A fitted model's guesses for materials that may not exist (not first-principles results):

1. TiRe/BP(110) metal-semiconductor junction: ML-r2SCAN interface energy per unit area 0.87 J/m^2
2. (11-21) V18Zn2Ni3Pt surface (P-6): ML-RPBE Ead of O using RPBE -2.62 eV
3. amorphous Si69Ta31 oxynitride with 8% N: ML-r2SCAN (remark: a learned potential made the glass) energy of formation (E_form) -2.73 eV atom⁻¹
4. (001) Rh29Al5P5 surface (Pmmm): ML-RPBE Ead of N using RPBE -0.19 eV